amorphous Ta54Bi26Al12Ti8 oxide was studied in ML-r2SCAN with HSE06's shift (remark: a learned potential made the glass; this method failed a lab check), where its predicted E_Tauc equals 4.25 eV.

Within ML-r2SCAN meta-GGA, the (411) surface of Nb5GaSn2 (I4/mcm) is found to have an E_surf of 2.02 J/m².

AgFeW₂O₈ (P1̄) was studied in ML-r2SCAN meta-GGA (remark: without LO-TO splitting), where its highest Γ-point phonon frequency equals 951 cm-1.

Within ML-r2SCAN+rVV10, a tetragonal ZrSiO₄(100)/monoclinic Ga₂O₃(100) junction (remark: this method failed a lab check) is found to have a W_sep of 0.91 J/m².

melt-quenched amorphous (Bi₂O₃)₀.₆₇₃(Ta₂O₅)₀.₁₄₅(ZrO₂)₀.₁₈₂ was studied in ML-r2SCAN+rVV10 (remark: a learned potential made the glass), where its modulus of elasticity in tension equals 55 GPa.

Within ML-r2SCAN+rVV10, melt-quenched amorphous (Al₂O₃)₀.₃₄₁(Li₂O)₀.₂₈₅(SiO₂)₀.₃₇₄ (remark: a learned potential made the glass) is found to have a formation energy relative to the pure elements of -2.95 eV atom⁻¹.

melt-quenched amorphous Hf₀.₄₇La₀.₃₁Si₀.₂₂O₁.₂₇₄N₀.₃₈₁ was studied in ML-r2SCAN with HSE06's shift (remark: a learned potential made the glass; this method failed a lab check), where its predicted E_Tauc equals 4.08 eV.

A (011)-oriented surface of Ra₂ZnAs₂ (Ibam) (from the bulk band edges) was studied in ML-HSE06 hybrid DFT, where its IP equals 3.46 eV.

Within ML-HSEsol, Zn₈Hg₂₃BeS₃₂ (P4̄2m) is found to have a predicted VBM–CBM gap of 1.11 eV.

Within ML-r2SCAN+D3, amorphous Ge11Ga17Te60Se12 (remark: a learned potential made the glass) is found to have a predicted E_gap (excl. tail states) of 1.03 eV.

Within ML-HSE06 hybrid DFT, N substituting for Se in As₂Se₃ (P2₁/c) (remark: further charges may be stable) is found to have a (+1/0) donor level above the valence band of 0.39 eV.

amorphous Ge32Se41Te23S4 was studied in ML-r2SCAN+rVV10 (remark: a learned potential made the glass), where its formation energy relative to the pure elements equals -0.11 eV atom⁻¹.